# Approximate values from a learned model for known or invented materials (not first-principles results)

crystal; symmetry; case; theory; remark; result
rhombohedral LiTiO2; #166; (0001) surface plane; ML-r2SCAN; -; vacuum work function 1.73 eV
monoclinic Rb3InO3; #14; -; ML-r²SCAN+rVV10; -; me* 0.40 mₑ
cubic ZnSe(111)A/zircon-type HfSiO4(110) heterostructure; -; -; ML-r²SCAN+rVV10 with HSE06 band edges; -; VBO (ZnSe relative to HfSiO4) 4.23 eV
In0.3125Ga0.6875As0.6875P0.3125/In0.125Al0.875As0.125P0.875 heterojunction, (001) orientation, at the in-plane lattice constant of AlAs0.5P0.5; -; -; ML-HSE06+SOC; this method failed a lab check; CBO (In0.125Al0.875As0.125P0.875 relative to In0.3125Ga0.6875As0.6875P0.3125) -0.10 eV
NaBa2OsO6; Fm-3m; -; ML-r2SCAN; -; B0 94 GPa
orthorhombic Sb2PtAu; #63; -; ML-r2SCAN; -; unscreened plasma frequency ωp from the r²SCAN functional 5.26 eV
cubic Th3Sb4; #220; 300 K; ML-r²SCAN+rVV10; -; monoisotopic lattice thermal conductivity 3.17 W/(m·K)
rhombohedral Ni2CuGe4; #166; (10-14) surface plane; ML-r2SCAN; -; surface energy σ 1.07 J/m²
orthorhombic ErNi2ScO5; #55; -; ML-r²SCAN+U; 4f levels left out; predicted band-gap energy 3.24 eV
ZrO2 with a crystalline Ag3ReN4 metal gate, with 4.5 O/nm² at the interface; -; -; ML-r2SCAN; "a learned potential made the glass; this method failed a lab check"; effective work function (EWF) 4.79 eV
hexagonal ZnVP2; #194; -; ML-r2SCAN; -; ΔHf -0.40 eV/atom
tetragonal La3CSe2; #83; migration of the Se vacancy, path: the easiest; ML-r²SCAN on a learned potential's paths; -; diffusion barrier 1.97 eV
monoclinic TiTc3Sn9Pd3O20; #4; -; ML-HSE06; -; predicted band-gap energy 1.28 eV
orthorhombic Li12Hf2ZrTi3O18; #54; -; ML-r2SCAN; -; predicted band-gap energy 3.61 eV
tetragonal Mg16Co15CaGa16; #121; -; ML-r2SCAN; -; shear modulus G 43.3 GPa
P-6m2 TaN(11-20) on Cmcm Sr2Ta2O7(010); -; -; ML-r²SCAN+rVV10 with HSE06 band edges; this method failed a lab check; n-type SBH -0.10 eV
amorphous Zn76Ge12Sn8In4 oxide; -; -; ML-r2SCAN; a learned potential made the glass; ε(0) 12.7
FeSnSe3; Pnma; -; ML-r²SCAN+rVV10; without LO-TO splitting; maximum zone-center phonon frequency (no LO-TO splitting) 242 cm^-1
CuVSi2O6; C2/c; -; ML-r²SCAN+U; without LO-TO splitting; maximum zone-center phonon frequency (no LO-TO splitting) 1079 cm^-1
SrHfO3/Sr0.5Pb0.5Sn0.5Ti0.5O3 heterojunction, (001) orientation, at the in-plane lattice constant of KNbO3; -; -; an ML model of a dielectric-dependent hybrid+SOC; this method failed a lab check; VBO (SrHfO3 relative to Sr0.5Pb0.5Sn0.5Ti0.5O3) -1.19 eV
tetragonal InBi(001) with a tetragonal Sr2Nb5O9(001) overlayer; -; -; ML-r²SCAN+rVV10; this method failed a lab check; work per unit area to separate the interface into two free surfaces 0.86 J/m²
Si0.6Lu0.4O1.8/GaN; -; -; ML-r²SCAN with hybrid band edges; "a learned potential made the glass; this method failed a lab check"; electron barrier height 3.05 eV
orthorhombic Cs8MgCd3Te8; #72; -; ML-r²SCAN+rVV10; without LO-TO splitting; maximum zone-center phonon frequency (no LO-TO splitting) 231 cm^-1
Ti5Ge3–InGaAs2(001) interface; -; -; ML-r2SCAN; -; energy per unit interface area 0.27 J/m²
monoclinic AgGeAsSe3; #9; As vacancy (V(As)), defect formation energy minimized over growth conditions; ML-r²SCAN with HSE06 band edges; further charges may be stable; formation energy (EF = Eg/2) 0.89 eV
amorphous Ge14Te86; -; -; ML-r²SCAN+D3; a learned potential made the glass; ΔEf 0.09 eV/atom
tetragonal Lu6ScAu; #123; -; ML-r2SCAN; -; predicted band-gap energy 0.00 eV
HfO2 with a crystalline TiMoN2 metal gate; -; -; ML-r2SCAN; a learned potential made the glass; unrelaxed interfacial separation energy per unit area 2.01 J/m²
amorphous Si56Sr44 oxide; -; -; an ML model of a learned potential; -; density 3.39 g cm⁻³
orthorhombic Ca2Ga2S5; #61; -; ML-r²SCAN+rVV10; -; shear modulus G 26.9 GPa
1T-PtTe2(0001) on a monoclinic NdS2(100) substrate; -; -; ML-r²SCAN+rVV10 with HSE06 band edges; "this method failed a lab check; 4f levels left out"; n-type SBH -0.15 eV
HfTiC; Pmm2; (001) surface; ML-BEEF-vdW, on RPBE's structures; -; adsorption energy ΔE_H calculated with the BEEF-vdW functional -1.17 eV